Surrogate-model predictions

compound & theory & remark & work of separation [J/m²] \\
\hline
ZrMo$_2$(100) (Fd$\bar{3}$m) on top of NbGa$_3$(001) (I4/mmm) & surrogate r²SCAN+rVV10 & - & 4.26 \\
Fm-3m Al(100) on Cmce Ba2PdF6(100) & surrogate r²SCAN+rVV10 & this method failed a lab check: work of separation & 1.09 \\
Mo(110) on top of Mo$_2$N(100) & surrogate r²SCAN+rVV10 & this method has passed no lab check, and failed one on pairs that react & 4.44 \\
TiSi$_2$(010) (Cmcm) on top of Au(100) (Fm$\bar{3}$m) & surrogate r²SCAN+rVV10 & - & 2.95 \\
LiPd(10$\bar{1}$1) (P$\bar{6}$m2) on top of YScO$_3$(110) (Pnma) & surrogate r²SCAN+rVV10 & this method failed a lab check: work of separation & 1.76 \\
Y$_3$Ge$_5$(010) (Fdd2) on top of AcOCl(001) (P4/nmm) & surrogate r²SCAN+rVV10 & this method failed a lab check: work of separation & 0.38 \\
P-6m2 MoC(10-10) on Fm-3m ZrN(100) & surrogate r²SCAN+rVV10 & - & 3.16 \\
FeSn(10$\bar{1}$0) (P6/mmm) on top of Ir(110) (Fm$\bar{3}$m) & surrogate r²SCAN+rVV10 & - & 3.64 \\
V$_2$AlC(0001) (P6$_3$/mmc) on top of Nb$_3$Si$_2$(111) (P4/mbm) & surrogate r²SCAN+rVV10 & - & 4.71 \\
ZnSe$_2$(100) (Pa$\bar{3}$) on top of GdNbO$_4$(110) (C2/c) & surrogate r²SCAN+rVV10 & - & 0.44 \\
Pm-3m KZnF3(110) on R-3m RbYS2(10-14) & surrogate r²SCAN+rVV10 & - & 0.54 \\
SrHCl(001) (P4/nmm) on top of TbN(100) (Fm$\bar{3}$m) & surrogate r²SCAN+rVV10 & - & 0.3 \\
Y$_2$BiO$_2$(001) (I4/mmm) on top of Pd(100) (Fm$\bar{3}$m) & surrogate r²SCAN+rVV10 & - & 3.57 \\
MoO$_2$(101) (P4$_2$/mnm) on top of FeNi$_3$(110) (Pm$\bar{3}$m) & surrogate r²SCAN+rVV10 & - & 2.58 \\
Hf$_2$Si(001) (I4/mcm) on top of BP(110) (F$\bar{4}$3m) & surrogate r²SCAN+rVV10 & this method failed a lab check: work of separation & 3.52 \\
SiC(110) (F$\bar{4}$3m) on top of Ba$_2$PbO$_4$(001) (I4/mmm) & surrogate r²SCAN+rVV10 & - & 2.69 \\